ML-r2SCAN+rVV10 gives amorphous Sn64Nb15Hf14Te7 oxide (remark: a learned potential made the glass) an energy of formation of -2.18 eV per atom.